compound & functional & remark & effective gate work function φ$_{m}$,eff [eV] \\
\hline
crystalline IrW on amorphous Al2O3 with 4.5 O/nm² between them & ML-DFT-r2SCAN & a learned potential made the glass; this method failed a lab check & 5.18 \\
crystalline TlVC2 on amorphous HfO2 & ML-DFT-r2SCAN & a learned potential made the glass; this method failed a lab check & 4.12 \\